Q: What does ML-DD-RSH-CAM give for vanadium incorporated on the zinc sublattice in monoclinic SnZnAg$_{2}$Te$_{3}$S (space group Cm) (remark: further charges may be stable)?
A: The (+1/0) donor level above the valence band is 0.21 eV.

Task: estimate the ML-DFT-HSE06 result for yttrium incorporated on the barium sublattice in cubic Ba$_{4}$Sb$_{6}$O$_{19}$ (space group I23) (remark: further charges may be stable).
Answer: (+1/0) donor level above the valence band 2.71 eV

Q: What does ML-DFT-HSE06 give for the boron self-interstitial in rhombohedral CoGaB$_{2}$O$_{6}$ (space group R$\bar{3}$) (remark: further charges may be stable)?
A: The (+1/0) donor level above the valence band is 3.03 eV.

Task: estimate the ML-DFT-HSE06 result for fluorine incorporated on the selenium sublattice in orthorhombic ZrInCuSe$_{3}$ (space group Cmcm) (remark: further charges may be stable).
Answer: (+1/0) donor level above the valence band 0.79 eV